Estimated by a model fitted to DFT

1. trititanium aluminide (0001) grown on Ba₂ZnN₂ (001): estimated r2SCAN+rVV10 (remark: this method failed a lab check: work of separation) ideal work of separation (W_sep) 1.4 J/m^2
2. tantalum digermanide (101̄0) grown on zinc telluride (110): estimated r2SCAN+rVV10 (remark: this method failed a lab check: work of separation) ideal work of separation (W_sep) 1.08 J/m^2